Please note that all values here are machine-learned estimates of the indicated method's results, not actual calculations or measurements. Some random noise has been added.

This section concerns a substitutional B atom at the Ge(111) face beneath a layer of Cr (bcc) (remark: an idealized interface), whose best-site segregation energy (interface minus semiconductor interior) in ML-r2SCAN is about -0.89 eV.
Applied to SrO-ended cubic perovskite-type SrTiO3(001) covered first with O at a dose of 7.7e14 cm^-2 and then with Ag(111) (remark: not checked against measurements), ML-r2SCAN gives the work of separation (relaxed separated slabs minus the joined interface, per unit area, with the impurity on its preferred side) as 0.9 J/m².
If you need the relaxed separation work (lower of the values for leaving the impurity on the film or on the substrate) for Nb(110) deposited over 3.9 Cl atoms per square nanometre on Ti-ended 211 MAX-type Ti2AlN(0001) (remark: not checked against measurements), ML-r2SCAN gives about 1.8 J/m2.
For Na substituting for Ge and one Sc atom in an interstitial position in adjacent positions in the SiGe lattice, ML-HSE06 gives the binding energy (neutral pair relative to its separate neutral parts, positive if bound) as 3.0 eV.
Our ML-r2SCAN+rVV10 estimate of the impurity-modified work of separation for the Ir(001)/zabuyelite-type Li2CO3(001) interface with 8.7 atoms of B per square nanometre (remark: this method failed a lab check: a work of adhesion's change between two substrates) is 0.9 J/m².
The ML-r2SCAN result for the dopant segregation energy of substitutional B at the Si(110) face beneath a layer of HfZn2 (remark: an idealized interface) is -1.4 eV.
